Rough figures, taken from calculations and perturbed at random

Within approximate HSE06, a pair made of a Mg atom occupying an In lattice site and a Hf atom occupying an In lattice site (Mg(In)–Hf(In)) in bixbyite In2O3 (Ia-3) is found to have a donor ionization energy (+/0) of 2.17 eV.
Within approximate HSE06, a pair made of a W atom occupying a Hf lattice site and a Sc atom occupying a Hf lattice site (W(Hf)–Sc(Hf)) in hafnium zirconium oxide HfZrO4 (Pc) (ordered alloy structure) is found to have a (-/2-) defect level below the bottom of the conduction band of 0.96 eV.
Within approximate HSE06, S on O's site next to S on O's site in alpha-quartz SiO2 (P3221) is found to have a donor ionization energy (+/0) of 5.31 eV.
Within approximate HSE06, a pair made of a Zn-site vacancy and a F atom occupying an O lattice site (V(Zn)–F(O)) in wurtzite ZnO (P6_3mc) is found to have a (0/-) defect level below the bottom of the conduction band of 1.89 eV.
A pair made of a N-site vacancy and O on the N site (V(N)–O(N)) in sinoite (Si2N2O) was studied in approximate HSE06, where its (0/-) defect level below the bottom of the conduction band equals 1.39 eV.
Within approximate HSE06, Mg on Hf's site next to a vacancy of O in HfO2 (Pca21) is found to have a (-/2-) defect level below the bottom of the conduction band of 1.76 eV.